Machine-learning estimates, not calculations

Compound & Theory & Work of separation [J m-2] \\
\hline
cubic Nb3Pt (110) deposited on hexagonal TiB2 (10-11) & estimated r2SCAN+rVV10 & 4.62 \\